single-layer α-In₂Se₃ (tetrahedral In down) in contact with Pb (100)
functional: ML-r²SCAN+rVV10 with HSE06 band edges
remark: this method failed a lab check
n-type SBH: 0.16 eV

BaGeO₃(101̄) surface (C2/c)
functional: ML-DFT (r2SCAN)
ionization potential (IP): 6.24 eV

TiGe₂ (010)/Bi₂SO₆ (010) [Cmce] stack
functional: ML-r²SCAN+rVV10
remark: this method failed a lab check
ideal work of separation: 1.42 J m-2

non-crystalline Al₃₃.₆Y₃.₄Hf₃La₂.₆O₄₂N₁₅.₅
functional: ML-r²SCAN+rVV10
remark: a learned potential made the glass
ΔE_form: -2.78 eV atom⁻¹

Zr5GeSb3 (P63/mcm), (10-10) surface
functional: ML-DFT (r2SCAN)
work function φ: 4.14 eV

In₀.₆₈₇₅Al₀.₂₅Ga₀.₀₆₂₅As/AlAsSb (50% Sb) interface, pseudomorphic on AlAs₀.₁₈₇₅P₀.₈₁₂₅(001)
functional: ML-HSE06 + spin-orbit coupling
remark: this method failed a lab check
barrier height for electrons going from In₀.₆₈₇₅Al₀.₂₅Ga₀.₀₆₂₅As to AlAs₀.₅Sb₀.₅: 0.07 eV

YPd4As2 (Pmm2)
functional: ML-DFT (r2SCAN)
bulk modulus: 136 GPa

Ba₄MnSiO₈ (Cmmm)
functional: ML-r²SCAN+U and HSE06
static dielectric constant ε0: 20.1

YNi on top of InAs (001)
functional: ML-DFT (r2SCAN)
interfacial energy σ: -1.25 J m-2

lithium gadolinium copper oxide LiGdCu₆O₈ (Pm3̄)
functional: ML-PBEsol+U, on the structure from r²SCAN+U
ε∞: 9.1

non-crystalline germanium-arsenic-selenium (31 at.% Ge, 28 at.% As and 41 at.% Se)
functional: ML-r²SCAN+D3
remark: a learned potential made the glass
energy of formation per atom: -0.06 eV atom⁻¹

amorphous Ti65Y35 oxide
functional: ML-r²SCAN with HSE06's shift
remark: a learned potential made the glass; this method failed a lab check
estimated Eg (Tauc): 4.25 eV

V3N5 (P63mc)
functional: ML-GW (G0W0 from r²SCAN)
estimated energy band gap: 0.55 eV

barium indium germanide Ba₃In₂Ge₃ (Pm)
functional: ML-hybrid DFT (HSE06)
estimated energy band gap: 0.00 eV

calcium tin oxide CaSnO₃ (P1̄), Sn self-interstitial, growth conditions giving the lowest defect formation energy
functional: ML-r²SCAN with HSE06 band edges
remark: further charges may be stable
defect formation enthalpy with the Fermi energy at midgap: 1.47 eV

hafnium magnesium zirconium oxide Hf₃Mg₂Zr₉O₂ (P1̄)
functional: ML-DFT (r2SCAN)
bulk modulus: 106 GPa

lanthanum titanium nitride LaTi₂N₂ (Immm), (010) surface plane
functional: ML-DFT (r2SCAN)
γ_surf: 1.37 J m-2

AlF₃ (112̄0)/SnSe (100) [Pnma] interface
functional: ML-r²SCAN+rVV10 with HSE06 band edges
barrier height for holes going from AlF₃ to SnSe: -7.25 eV

β-AlGaO₃/β-Al₀.₇₅In₀.₂₅GaO₃ interface, pseudomorphic on β-AlIn₀.₂₅Ga₀.₇₅O₃(2̄01)
functional: an ML model of a dielectric-dependent hybrid + spin-orbit coupling
remark: this method failed a lab check
barrier height for holes going from β-AlGaO₃ to β-Al₀.₇₅In₀.₂₅GaO₃: -0.27 eV

TiAl₃ on top of Ge (111)
functional: ML-r²SCAN with HSE06 band edges
remark: this method failed a lab check
n-type SBH: 0.53 eV

barium gallium silicide Ba₅GaSi₂ (I4/mcm)
functional: ML-DFT (r2SCAN)
shear modulus of elasticity: 12.4 GPa

Mo3OW3 (Amm2), (100) surface
functional: ML-RPBE
RPBE adsorption energy of OH: -0.73 eV

silver iridium fluoride AgIrF₇ (Pnma), (101) surface plane
functional: ML-DFT (r2SCAN)
γ_surf: 0.13 J m-2

non-crystalline (Zr₀.₉₄Si₀.₀₆)O₂
functional: ML-r²SCAN+rVV10
remark: a learned potential made the glass
density ρ: 5.34 g/cc

TaRu on top of ZnO (0001)
functional: ML-DFT (r2SCAN)
interfacial energy σ: -1.22 J m-2

Pm-3m RbAu(110) on P21/m Zn3Mo2O9(001)
functional: ML-r²SCAN+rVV10 with HSE06 band edges
barrier height for holes going from RbAu to Zn₃Mo₂O₉: 3.21 eV

non-crystalline Si-In-O (cation ratio Si:In = 52:48)
functional: ML-r²SCAN+rVV10
remark: a learned potential made the glass
E: 82 GPa

WO(AsO₄) (P4/n)
functional: ML-r²SCAN+U+rVV10
effective mass (holes): 7.0 m₀

Li2Sc3SbO8 (R-3m)
functional: ML-hybrid DFT (HSE06)
estimated energy band gap: 5.03 eV

R-3m KNdTe2(10-14) on Im-3m W(100)
functional: ML-r²SCAN+rVV10
remark: this method failed a lab check
ideal work of separation: 1.82 J m-2

NbIr₃ (100)/4H SiC (112̄0) contact
functional: ML-r²SCAN+rVV10 with HSE06 band edges
remark: this method failed a lab check
n-type SBH: 1.78 eV

MoSi₂ (101)/WB₂ (101̄2) stack
functional: ML-r²SCAN+rVV10
remark: this method failed a lab check
ideal work of separation: 3.38 J m-2